NaCu3Te2 (C2/m), (101) surface by ML-r2SCAN+rVV10 → ionization energy 4.15 eV
monoclinic PbTi3O7(001) with an orthorhombic W2C(010) overlayer by ML-r2SCAN+rVV10 with HSE06 band edges (remark: this method failed a lab check) → electron barrier 0.70 eV
Zn2Cr3O8 (zinc chromium oxide) (P-1) by ML-r2SCAN+U → mean electron effective mass 4.1 m_e
intermetallic Ru2ZrSn (P4/mmm) by ML-r²SCAN → bulk modulus 205 GPa
intermetallic Nb3W (Cmme) by ML-r²SCAN → phonon-limited resistivity at 300 K 12.5 μΩ cm
Ba6SiTa4O18(10-11) slab (R-3m), from the bulk band edges by ML-HSE06 → ionization energy 6.07 eV
WMoSe2S2 (P-6m2), F on S's site by ML-r2SCAN+rVV10 with HSE06 band edges (remark: further charges may be stable) → transition level above valence band (+1/0) 0.50 eV
La5Mg3ZrCo2Pt (Immm) by ML-r²SCAN → bulk modulus 45.8 GPa
LaCuMgS3 (P2/m) by ML-r2SCAN+rVV10 → mean electron effective mass 0.63 m_e
In0.0625Al0.5Ga0.4375As/GaSb heterostructure, coherently strained to (001)-oriented InP by ML-HSE06 + spin-orbit coupling (remark: this method failed a lab check) → electron barrier from the first layer into the second 0.24 eV
amorphous (ZnO)0.731(In2O3)0.198(WO3)0.072 by ML-r2SCAN+rVV10 (remark: a learned potential made the glass) → Young's modulus 96 GPa
AgC6F5 (Cmcm), O on F's site by ML-r2SCAN+rVV10 with HSE06 band edges (remark: further charges may be stable) → transition level above valence band (0/-1) 2.01 eV
amorphous (HfO2)0.91(BaO)0.09 by ML-r²SCAN (remark: a learned potential made the glass) → static dielectric constant 18.1
MnZn3Cd2Se3S3 (P2_1/c) by ML-r²SCAN → shear modulus 21.5 GPa
Mg2Al4In4TeAs8Se (C2/c), at 300 K by ML-r²SCAN → isotopically pure lattice thermal conductivity 8.3 W/(m K)
SrUMo4O16 (strontium uranium molybdenum oxide) (P2/c) by ML-r²SCAN → shear modulus 23.5 GPa